Surrogate-model predictions

| formula | method | remark | interfacial work of separation [J/m2] |
|---|---|---|---|
| Cmc21 dicesium trisulfide (110) with a Pm-3m LaMg(100) overlayer | ML-estimated r2SCAN+rVV10 | this method failed a lab check: work of separation | 2.17 |
| I222 Ag2BaSnS4(001) with a Pnnm Ti2Se(100) overlayer | ML-estimated r2SCAN+rVV10 | this method failed a lab check: work of separation | 2.16 |
| Cmcm TaB(111) on Fm-3m LaS(100) | ML-estimated r2SCAN+rVV10 | - | 1.77 |
| gallium(010) coating on rutile-structured zinc fluoride (110) | ML-estimated r2SCAN+rVV10 | this method failed a lab check: a work of adhesion's change between two substrates | 0.64 |
| P42/mnm nickel fluoride (101) with an I-42d copper gallium telluride (110) overlayer | ML-estimated r2SCAN+rVV10 | - | 0.36 |
| P-3m1 Sc2C(01-11) on R-3m BaGeF6(11-20) | ML-estimated r2SCAN+rVV10 | this method failed a lab check: work of separation | 1.64 |
| P4/mbm V3B2(110) with an Im-3m iron(110) overlayer | ML-estimated r2SCAN+rVV10 | - | 5.37 |
| Fm-3m sodium chloride (100) with a Cmcm zirconium monosilicide (001) overlayer | ML-estimated r2SCAN+rVV10 | this method failed a lab check: work of separation | 0.46 |